# Machine-learning estimates for possibly hypothetical materials

With ML-r2SCAN+rVV10, we obtain for Ho4SiS3 in R-3m a reflectance (650 nm) of 35.2 %.

Calculations on NaPdIn3 in Cmcm with ML-r2SCAN yield a reflectance (650 nm) of 69.7 %.

With ML-r2SCAN, we obtain for Y2MgNi4Si3 in P-4m2 a reflectance (650 nm) of 52.8 %.

Calculations on Ca5MgAu in P4/mmm with ML-r2SCAN yield a reflectance (650 nm) of 73.4 %.

With ML-r2SCAN, we obtain for Ti4Mn3Nb22Fe in Immm a reflectance (650 nm) of 63.4 %.

With ML-r2SCAN+U, we obtain for cubic spinel CuRh2O4 a reflectance (650 nm) of 24.7 %.

With ML-r2SCAN, we obtain for TaSi2Ru in P4mm a reflectance (650 nm) of 48.7 %.

Calculations on YNbPt in Fmm2 with ML-r2SCAN yield a reflectance (650 nm) of 57.6 %.